Surrogate-model predictions

Calculations on hexagonal CdSe (10-10) with a Ta4AlC3 (0001) overlayer with ML-r2SCAN+rVV10 (remark: this method failed a lab check: work of separation) yield a work of separation W_sep of 1.9 J/m^2.

With ML-r2SCAN+rVV10, we obtain for hexagonal NbN (10-12) with a LaRh (010) overlayer a work of separation W_sep of 3.59 J/m^2.

With ML-r2SCAN+rVV10, we obtain for R-3m PtCoO2(01-12) on Fm-3m PbS(100) (remark: this method failed a lab check: work of separation) a work of separation W_sep of 1 J/m^2.

Calculations on P41212 SiO2(100) on F-43m AlSb(110) with ML-r2SCAN+rVV10 yield a work of separation W_sep of 1.76 J/m^2.

Calculations on CaO (100) with a Dy (10-10) overlayer with ML-r2SCAN+rVV10 (remark: this method failed a lab check: work of separation) yield a work of separation W_sep of 0.95 J/m^2.

With ML-r2SCAN+rVV10, we obtain for Li (110) with a Co2B (101) overlayer a work of separation W_sep of 2.6 J/m^2.

Calculations on Sc2C (01-11) with a Nb5B6 (010) overlayer with ML-r2SCAN+rVV10 yield a work of separation W_sep of 4.27 J/m^2.

Calculations on Bi2TeO5 (100) with a PrCd (100) overlayer with ML-r2SCAN+rVV10 (remark: this method failed a lab check: work of separation) yield a work of separation W_sep of 3.56 J/m^2.

Calculations on P63/mmc Sr(0001) on Fddd TiGe2(010) with ML-r2SCAN+rVV10 yield a work of separation W_sep of 1.68 J/m^2.

Calculations on monoclinic MoO2 (010) with a CoAl (100) overlayer with ML-r2SCAN+rVV10 yield a work of separation W_sep of 2.91 J/m^2.

With ML-r2SCAN+rVV10, we obtain for InGaAs2 (112) [zincblende (110)] with an Ir (110) overlayer (remark: this method failed a lab check: work of separation) a work of separation W_sep of 3.22 J/m^2.

With ML-r2SCAN+rVV10, we obtain for CsAu (110) with a La2Hf2O7 (110) overlayer a work of separation W_sep of 0.55 J/m^2.

With ML-r2SCAN+rVV10, we obtain for K2Se (111) with a TbHg (111) overlayer (remark: this method failed a lab check: work of separation) a work of separation W_sep of 0.88 J/m^2.

With ML-r2SCAN+rVV10, we obtain for Fd-3m TiW(111) [bcc (111)] on Im-3m W(110) a work of separation W_sep of 4.97 J/m^2.

With ML-r2SCAN+rVV10, we obtain for a film of NiAl (110) on PdSi (011) (remark: this method has passed no lab check, and failed one on pairs that react) a work of separation W_sep of 2.49 J/m^2.

With ML-r2SCAN+rVV10, we obtain for Im-3m Fe(110) on Fm-3m CdO(100) (remark: this method failed a lab check: work of separation) a work of separation W_sep of 1.94 J/m^2.

With ML-r2SCAN+rVV10, we obtain for P4/nmm SrHCl(001) on I-42d AgInTe2(001) a work of separation W_sep of 0.17 J/m^2.

Calculations on CoAl2O4 (110) with a cubic GaN (110) overlayer with ML-r2SCAN+rVV10 yield a work of separation W_sep of 2.03 J/m^2.

With ML-r2SCAN+rVV10, we obtain for Fm-3m TaN(100) on P21/c Ba2Bi2O5(100) (remark: this method failed a lab check: work of separation) a work of separation W_sep of 1.36 J/m^2.

Calculations on fcc Co (100) with a Pt2Si3 (0001) overlayer with ML-r2SCAN+rVV10 yield a work of separation W_sep of 3.72 J/m^2.

Calculations on Cu3TaTe4 (100) with a FeCo (110) overlayer with ML-r2SCAN+rVV10 (remark: this method failed a lab check: work of separation) yield a work of separation W_sep of 1.69 J/m^2.

Calculations on BaSe3 (101) with a KSmS2 (0001) overlayer with ML-r2SCAN+rVV10 yield a work of separation W_sep of 0.49 J/m^2.

With ML-r2SCAN+rVV10, we obtain for CuAl2 (101) with a Sn (101) overlayer a work of separation W_sep of 1.49 J/m^2.

With ML-r2SCAN+rVV10, we obtain for Nb3Sn (110) with a Cr (110) overlayer a work of separation W_sep of 3.96 J/m^2.